Machine-learning estimates, not calculations

| Formula | System | Theory | E_bind (isolated defects minus complex) for p-type limit, E_F = E_v [eV] |
|---|---|---|---|
| zincite (ZnO) | Mg–Mg complex (MgZn–MgZn) | estimated hybrid DFT (HSE06) | -0.01 |